These calculated values have been blurred a little, so none is exact

| crystal | space group | system | theory | remark | result |
|---|---|---|---|---|---|
| 4H-SiC | #186 | P replacing C complexed with Sc replacing Si | approximate HSE06 | - | binding energy Eb for neutral defects (positive means attraction) 3.43 eV |
| Si | - | Pt at a substitutional site complexed with interstitial F | approximate HSE06 | - | transition level ε(+1/0) measured from the VBM 1.05 eV |
| fluorite CaF2 | - | Y replacing Ca complexed with a missing Ca atom | approximate HSE06 | - | transition level ε(0/-1) measured from the VBM 1.33 eV |
| baddeleyite (ZrO2) | - | Sc replacing Zr complexed with interstitial H | approximate HSE06 | - | binding energy Eb for (Sc_Zr–H_i)^+1 from Sc_Zr^0 + H_i^+1 (positive means attraction) 0.24 eV |
| monoclinic HfO2 | P21/c | Mg on Hf's site next to Sn on Hf's site | approximate HSE06 | - | binding energy Eb for neutral defects (positive means attraction) 0.12 eV |
| Cu2O | #224 | Cr interstitial migration, cuprite, singly positive, unpaired electrons: 5 | approximate r2SCAN | The search reached its limit of time before it had tried every likely hop, so a lower path is likelier than usual; In HSE06, in the smaller cell, the end of a hop relaxed to below the form that HSE06's barrier counts from, so that barrier may be too low by about 0.2 eV | migration energy (Em) for three-dimensional transport 1.16 eV |
| anatase (TiO2) | - | oxygen divacancy | approximate HSE06 | the host may rearrange around v_O–v_O(+3); at or just beyond a band edge in HSE06 | transition level ε(+4/+3) measured from the VBM 3.32 eV |
| AlAs | F-43m | Zr migration by the interstitial mechanism, zinc-blende, charge +1, unpaired electrons: 3 | approximate r2SCAN | If the spin changes on the way, to 1 unpaired electrons, the barrier in r2SCAN could be as low as 1.82 eV | migration energy (Em) for three-dimensional transport 2.15 eV |
| monoclinic Ga2O3 | - | N replacing O complexed with a missing Ga atom | approximate HSE06 | N_O–v_Ga(+1) can rearrange into a lower defect; N_O–v_Ga can rearrange into a lower defect; v_Ga(+1) can rearrange into a lower defect; the host may rearrange around v_Ga(+1); v_Ga can rearrange into a lower defect | binding energy Eb for (N_O–v_Ga)^+1 from N_O^0 + v_Ga^+1 (positive means attraction) 4.78 eV |
| sapphire (Al2O3) | - | C replacing Al complexed with N replacing O | approximate HSE06 | - | binding energy Eb for Fermi energy at mid-gap (positive means attraction) 3.01 eV |
| W | - | W-vacancy-assisted migration of W-site In | approximate r2SCAN | - | migration energy (Em) for three-dimensional transport 2.52 eV |
| Ge | - | vacancy | approximate HSE06 | - | transition level ε(-1/-2) measured down from the CBM 0.46 eV |
| HfZrO4 | #7 | Ga replacing Hf complexed with La replacing Hf, compositionally ordered alloy | approximate HSE06 | the host may rearrange around Ga_Hf–La_Hf(+1); a lower state of Ga_Hf–La_Hf(+1) may be missing; the host may rearrange around Ga_Hf–La_Hf(0) | transition level ε(+1/0) measured down from the CBM 5 eV |
| ZnTe | F-43m | Al on Zn's site next to N on Te's site | approximate HSE06 | - | binding energy Eb for Fermi energy at mid-gap (positive means attraction) 0.9 eV |
| bixbyite In2O3 | #206 | C replacing O complexed with Ge replacing In | approximate HSE06 | the host may rearrange around C_O–Ge_In(+7); C_O–Ge_In(+7) may not be converged; the host may rearrange around C_O–Ge_In(+5); C_O–Ge_In(+5) may not be converged | transition level ε(+7/+5) measured down from the CBM 1.94 eV |
| zinc-blende BN | - | missing B atom complexed with interstitial H | approximate HSE06 | - | binding energy Eb for (v_B–H_i)^0 from v_B^-1 + H_i^+1 (positive means attraction) 5.57 eV |
| β-Si3N4 | - | B replacing Si complexed with a Si-on-N antisite defect | approximate HSE06 | B_Si–Si_N(0) can rearrange into a lower defect; B_Si–Si_N can rearrange into a lower defect | transition level ε(+1/0) measured from the VBM 2.07 eV |
| 2H-WS2 | #194 | Nb replacing W complexed with a missing W atom | approximate HSE06 | - | binding energy Eb for Fermi energy at the valence band edge (positive means attraction) 0.18 eV |
| NiSi2 | #225 | Ni-vacancy-assisted migration of Ni-site Zr, fluorite-type | approximate r2SCAN | In r2SCAN the search met a form with two or more host atoms on other elements' sites, 2.4 eV under the path's top; The r2SCAN search in 96 sites also met a path whose top is at only about 3.2 eV | migration energy along at least the [0 1 1] direction 3.56 eV |
| Y3Al5O12 | Ia-3d | Ca migration by the interstitial mechanism, garnet, charge +2 | approximate HSE06 | - | migration energy (Em) for three-dimensional transport 0.82 eV |
| ZrSiO4 | I41/amd | Br migration by the interstitial mechanism, zircon-type, charge +1 | approximate r2SCAN | - | migration energy along [0 0 1] 0.34 eV |
| wurtzite AlN | P63mc | Ca on Al's site next to Zr on Al's site | approximate HSE06 | - | binding energy Eb for (Ca_Al–Zr_Al)^-1 from Ca_Al^-1 + Zr_Al^0 (positive means attraction) 0.25 eV |
| α-SnO | P4/nmm | Ga on Sn's site next to N on O's site | approximate HSE06 | - | binding energy Eb for Fermi energy at the conduction band edge (positive means attraction) -0.18 eV |
| HfSiO4 | #141 | Al interstitial migration, zircon-type, singly positive | approximate r2SCAN | - | migration energy (Em) for three-dimensional transport 2.42 eV |